Estimated by a model fitted to DFT

| formula | method | remark | result |
|---|---|---|---|
| Sc5Ge3(10-10) [P63/mcm]/TbAs(100) [Fm-3m] | ML-r2SCAN+rVV10 | - | work per unit area to separate the interface into two free surfaces 1.91 J/m^2 |
| Ag2SO4(111) [Fddd]/BiOI(001) [P4/nmm] | ML-r2SCAN+rVV10 | - | work per unit area to separate the interface into two free surfaces 0.39 J/m^2 |
| Pbam Ru5Si3(110) on P213 ZrOS(110) | ML-r2SCAN+rVV10 | this method failed a lab check: work of separation | work per unit area to separate the interface into two free surfaces 2.01 J/m^2 |
| B-terminated MgB2(0001)–Mo(110) interface | ML-r2SCAN+rVV10 | this method has passed no lab check, and failed one on pairs that react | reversible work per unit area to separate the interface into two free surfaces 6.21 J/m^2 |
| Os(0001) [P63/mmc]/MgF2(110) [P42/mnm] | ML-r2SCAN+rVV10 | this method failed a lab check: work of separation | work per unit area to separate the interface into two free surfaces 0.7 J/m^2 |
| TiAl(001) [P4/mmm]/PrCd(111) [Pm-3m] | ML-r2SCAN+rVV10 | - | work per unit area to separate the interface into two free surfaces 2.62 J/m^2 |
| TaB(001) [Cmcm]/Co(111) [Fm-3m] | ML-r2SCAN+rVV10 | - | work per unit area to separate the interface into two free surfaces 4.31 J/m^2 |
| YZn(110) [Pm-3m]/ScSi(010) [Cmcm] | ML-r2SCAN+rVV10 | - | work per unit area to separate the interface into two free surfaces 2.03 J/m^2 |
| Hf2Ge(112) [I4/mcm]/La2GeI2(0001) [R-3m] | ML-r2SCAN+rVV10 | this method failed a lab check: work of separation | work per unit area to separate the interface into two free surfaces 0.59 J/m^2 |
| CuI(110) [F-43m]/Ba2CaWO6(110) [I4/m] | ML-r2SCAN+rVV10 | - | work per unit area to separate the interface into two free surfaces 0.55 J/m^2 |
| Pm-3n Nb3Te(100) on Fm-3m Pt(100) | ML-r2SCAN+rVV10 | - | work per unit area to separate the interface into two free surfaces 5.4 J/m^2 |
| MgO(100) [Fm-3m]/NiCl2(0001) [R-3m] | ML-r2SCAN+rVV10 | - | work per unit area to separate the interface into two free surfaces 0.4 J/m^2 |